Calculated results with some random noise added

| crystal | symmetry | system | method | association energy (C_O (q = -2) + H_i (q = -1) → (C_O-H_i) (q = -3), energy released on pairing) [eV] |
|---|---|---|---|---|
| HfO2 | No. 29 | hydrogen–carbon defect pair (H_i–C_O) | approximate HSE06 | 0.09 |